Estimated by a model fitted to DFT

* diamond cubic Si [Fd-3m], interstitial N next to interstitial vanadium (V, which isn't a vacancy): ML-HSE06 pairing energy (isolated defects minus complex) for (N_{i}–vanadium_{i})^{0} from N_{i}^{-1} + vanadium_{i}^{+1} 2.29 eV
* bixbyite Y2O3, interstitial H next to interstitial Li: surrogate HSE06 charge-conserving binding energy for H_i(+1) + Li_i(+1) → H_i–Li_i(+2) -0.19 eV
* zircon (ZrSiO4), C on O's site next to Cl on O's site: ML-estimated HSE06 binding energy (Fermi level at mid-gap) 0.71 eV
* 4H-SiC, C-on-Si substitution in the first coordination shell of an extra Na atom between lattice sites: estimated HSE06 binding energy for E_F pinned at the conduction band's bottom 0.67 eV
* bixbyite In2O3, Lu on In's site next to Si on In's site: ML-predicted HSE06 binding energy (positive if they attract) (Lu_In(0) + Si_In(+1) → Lu_In–Si_In(+1)) 0.16 eV
* HfO2 [Pca21], first-neighbour pair formed by Fe occupying one Hf site and the Sc_Hf substitutional defect: ML-HSE06 stabilization energy of the pair in Fe_Hf(+1) + Sc_Hf(0) → Fe_Hf–Sc_Hf(+1) 0.32 eV
* β-Ga2O3 [C2/m], Ti_Ga substitutional defect paired with the K-on-Ga substitution at nearest-neighbour distance: ML-HSE06 binding energy evaluated at mid-gap 1.16 eV
* α-Al2O3, first-neighbour pair formed by one Ni atom in place of a host Al atom and P on the O sublattice: estimated HSE06 complex binding energy for total charge -4 -0.05 eV